Values estimated by a neural network for real and hypothetical materials (not simulated directly)

formula, symmetry, case, functional, remark, result
Ca2GeO4, "I4/mmm, #139", (112) surface, ML-r2SCAN+U, -, ionization potential (IP) 5.7 eV
Y2Au on GaN(0001), -, -, ML-r2SCAN, -, interfacial energy -0.1 J m⁻²
amorphous Mg17Sb68Se15, -, -, ML-r2SCAN+rVV10, a learned potential made the glass, modulus of elasticity 36 GPa
Nb4C2Se, R-3m, -, ML-r2SCAN, -, ħω_p 3.6 eV